{"compound": "tin(100) on top of zirconia(210) (polar orthorhombic hafnia structure)", "method": "ML-r²SCAN+rVV10 with HSE06 band edges", "electron barrier [eV]": 1.8}
{"compound": "gold(001) on top of magnesium fluoride (100) (rutile structure)", "method": "ML-r²SCAN+rVV10 with HSE06 band edges", "electron barrier [eV]": 3.1}
{"compound": "lithium(110) on top of hafnium germanate (112) (scheelite structure)", "method": "ML-r²SCAN+rVV10 with HSE06 band edges", "electron barrier [eV]": 1.8}
{"compound": "zinc(0001) on top of tungsten trioxide (1̄01) (monoclinic tungsten trioxide structure)", "method": "ML-r²SCAN+rVV10 with HSE06 band edges", "electron barrier [eV]": 0.1}
{"compound": "cobalt(0001) on top of magnesium aluminate (001) (spinel structure)", "method": "ML-r²SCAN+rVV10 with HSE06 band edges", "electron barrier [eV]": 3.3}
{"compound": "tantalum(110) on top of lead(II) oxide (001) (litharge structure)", "method": "ML-r²SCAN+rVV10 with HSE06 band edges", "electron barrier [eV]": 0.5}
{"compound": "aluminum(111) on top of barium fluoride (110) (fluorite structure)", "method": "ML-r²SCAN+rVV10 with HSE06 band edges", "electron barrier [eV]": 2.5}
{"compound": "Bi(0001) on Bi2O3(−101) (bismite structure)", "method": "ML-r²SCAN+rVV10 with HSE06 band edges", "electron barrier [eV]": 1.7}
{"compound": "Cu₃Au(111) on top of niobium pentoxide (100) (B-type pentoxide structure)", "method": "ML-r²SCAN+rVV10 with HSE06 band edges", "electron barrier [eV]": 0.3}
{"compound": "thallium(0001) on top of bismuth oxychloride (001) (matlockite structure)", "method": "ML-r²SCAN+rVV10 with HSE06 band edges", "electron barrier [eV]": -0.2}
{"compound": "Sn(100) on LaAlO3(11−20) (rhombohedral perovskite structure)", "method": "ML-r²SCAN+rVV10 with HSE06 band edges", "electron barrier [eV]": 1.4}
{"compound": "cadmium(0001) on top of scandium disilicate (111) (thortveitite structure)", "method": "ML-r²SCAN+rVV10 with HSE06 band edges", "electron barrier [eV]": 1.9}
{"compound": "thallium(0001) on top of ZrO2-terminated barium zirconate (001) (cubic perovskite structure)", "method": "ML-r²SCAN+rVV10 with HSE06 band edges", "electron barrier [eV]": 1.5}
{"compound": "tantalum(110) on top of Si-terminated lanthanum oxyorthosilicate (010) (X1 oxyorthosilicate structure)", "method": "ML-r²SCAN+rVV10 with HSE06 band edges", "electron barrier [eV]": 1.7}
{"compound": "osmium(0001) on top of sodium chloride (001) (rock salt structure)", "method": "ML-r²SCAN+rVV10 with HSE06 band edges", "electron barrier [eV]": 3.3}
{"compound": "titanium nitride (001) on top of Sr-terminated strontium stannate (010) (orthorhombic perovskite structure)", "method": "ML-r²SCAN+rVV10 with HSE06 band edges", "electron barrier [eV]": -0.4}
{"compound": "Mo(110) on Li2SiO3(100) (lithium metasilicate structure)", "method": "ML-r²SCAN+rVV10 with HSE06 band edges", "electron barrier [eV]": 2.5}
{"compound": "yttrium(0001) on top of lead fluoride (110) (fluorite structure)", "method": "ML-r²SCAN+rVV10 with HSE06 band edges", "electron barrier [eV]": 1.8}
{"compound": "Be(0001) on CaO(001) (rock salt structure)", "method": "ML-r²SCAN+rVV10 with HSE06 band edges", "electron barrier [eV]": 3.7}
{"compound": "silver(111) on top of lithium chloride (110) (rock salt structure)", "method": "ML-r²SCAN+rVV10 with HSE06 band edges", "electron barrier [eV]": 3.9}
{"compound": "tin(100) on top of disilicon dinitride oxide (110) (sinoite structure)", "method": "ML-r²SCAN+rVV10 with HSE06 band edges", "electron barrier [eV]": 4.2}
{"compound": "nickel(111) on top of zinc fluoride (110) (rutile structure)", "method": "ML-r²SCAN+rVV10 with HSE06 band edges", "electron barrier [eV]": 1.7}
{"compound": "CuAu(101) on MgSiN2(100) (β-NaFeO2 structure)", "method": "ML-r²SCAN+rVV10 with HSE06 band edges", "electron barrier [eV]": 3.5}